Q: What does ML-r2SCAN+rVV10 give for the (210) facet of ZnIn2O2F4 [P42/mnm, #136]?
A: The γ_surf is 1.04 J/m².

Task: estimate the ML-GGA-PBEsol result for the (331) facet of Li2AuGa [F-43m, #216].
Answer: γ_surf 0.92 J/m²